Machine-learning estimates, not calculations

{"formula": "monoclinic HfO2", "sg": "P21/c", "case": "N on O's site next to N on O's site", "xc": "ML-predicted HSE06", "pair binding energy (energy cost of separating the pair) for N_O[-] + N_O[2+] → (N_O–N_O)[+] [eV]": 2.34}